{"formula": "a-Si0.8Al0.2O1.9/GaN stack", "xc": "ML-r²SCAN with hybrid band edges", "remark": "a learned potential made the glass; this method failed a lab check", "electron barrier [eV]": 4.00}
{"formula": "a-Zr0.9Si0.1Se1.6/GaN stack", "xc": "ML-r²SCAN with hybrid band edges", "remark": "a learned potential made the glass; this method failed a lab check", "electron barrier [eV]": 0.76}
{"formula": "amorphous Ti0.8Sr0.2O1.8 on GaN", "xc": "ML-r²SCAN with hybrid band edges", "remark": "a learned potential made the glass; this method failed a lab check", "electron barrier [eV]": 0.96}
{"formula": "a-Al0.7Zr0.3O1.65/1L-MoTe2 stack", "xc": "ML-r²SCAN with hybrid band edges", "remark": "a learned potential made the glass; this method failed a lab check", "electron barrier [eV]": 1.60}
{"formula": "a-Nb0.7Mg0.3Se2.05/1L-MoS2 stack", "xc": "ML-r²SCAN with hybrid band edges", "remark": "a learned potential made the glass; this method failed a lab check", "electron barrier [eV]": 0.93}
{"formula": "a-Si0.8Al0.2O1.38N0.35/1L-WS2 stack", "xc": "ML-r²SCAN with hybrid band edges", "remark": "a learned potential made the glass; this method failed a lab check", "electron barrier [eV]": 2.33}
{"formula": "a-Al0.9B0.1Si1.45/GaN stack", "xc": "ML-r²SCAN with hybrid band edges", "remark": "a learned potential made the glass; this method failed a lab check", "electron barrier [eV]": 0.84}
{"formula": "amorphous Ti0.9Dy0.1O1.95 on 4H-SiC", "xc": "ML-r²SCAN with hybrid band edges", "remark": "a learned potential made the glass; this method failed a lab check; 4f levels left out", "electron barrier [eV]": -0.42}
{"formula": "amorphous B0.6Sr0.4O1.46Zn0.16 on GaN", "xc": "ML-r²SCAN with hybrid band edges", "remark": "a learned potential made the glass; this method failed a lab check", "electron barrier [eV]": 2.27}
{"formula": "a-Au2O3/4H-SiC stack", "xc": "ML-r²SCAN with hybrid band edges", "remark": "a learned potential made the glass; this method failed a lab check", "electron barrier [eV]": -0.12}
{"formula": "a-Hf0.8Sr0.2O1.8/InAs stack", "xc": "ML-r²SCAN with hybrid band edges", "remark": "a learned potential made the glass; this method failed a lab check", "electron barrier [eV]": 3.49}
{"formula": "amorphous LaInO3 on monolayer WSe2", "xc": "ML-r²SCAN with hybrid band edges", "remark": "a learned potential made the glass; this method failed a lab check", "electron barrier [eV]": 1.04}